Calculated results with some random noise added

## ferroelectric orthorhombic hafnia, Si incorporated on the Hf sublattice (Si_Hf)
approximate HSE06 results
transition level above valence band (+1/0): 0.6 eV